Surrogate-model predictions

crystal  functional  remark  ideal work of separation (W_sep) [J/m²]
monoclinic Nb₂Se(100)/cubic Mo₃Si(111)  ML-estimated r²SCAN+rVV10  -  2.89
hexagonal Co(0001)/tetragonal Mo₂N(101)  ML-estimated r²SCAN+rVV10  -  4.48
cubic Ir(100)/3C-Ag(110)  ML-estimated r²SCAN+rVV10  -  3.03
cubic ZrIr₃(110)/TaN(101̄1) [P6̄2m]  ML-estimated r²SCAN+rVV10  -  4.13
CsCl-type HoMg(110)/L12 ScRh₃(100)  ML-estimated r²SCAN+rVV10  -  4.21
β-TeO₃(0001)/antifluorite K₂Te(111)  ML-estimated r²SCAN+rVV10  -  1.02
cubic TbHg(110)/cubic SrTl(100)  ML-estimated r²SCAN+rVV10  -  1.54
Pm-3m BaMoO3(100) on R-3m RbHoO2(0001)  ML-estimated r²SCAN+rVV10  this method failed a lab check: work of separation  0.51
orthorhombic KCuO₂(010)/cubic BAs(111)A  ML-estimated r²SCAN+rVV10  -  0.24
orthorhombic Sb₂S₃(101)/trigonal CaI₂(0001)  ML-estimated r²SCAN+rVV10  -  0.16
MAX-phase Zr₂InN(0001)/cubic BaSnO₃(110)  ML-estimated r²SCAN+rVV10  this method failed a lab check: work of separation  3.96
Pm-3m Ni3Ge(100) on Pm-3m Cu3Au(100)  ML-estimated r²SCAN+rVV10  -  4.3